Estimated by a model fitted to DFT

{"compound": "polar orthorhombic HfO2", "space_group": "Pca21", "system": "Al on the Hf sublattice adjacent to As occupying one O site", "method": "ML-predicted HSE06", "charge-neutral pair binding energy [eV]": 2.94}